At the ML-r2SCAN level, Sr2Ca2Cu3Ag (Pmm2) shows a resistivity at 300 K of 14.8 μΩ cm.
At the ML-r2SCAN+rVV10 with HSE06 band edges level, Ga(010) on LaAlO3(10−14) (rhombohedral perovskite structure) shows an electron barrier of 1.44 eV.
According to ML-r2SCAN, HfGe2N4 (R-3m) has a predicted band gap of 1.67 eV.
According to ML-r2SCAN+rVV10, YFeB (P4/nmm) has an energy of formation of -0.30 eV per atom.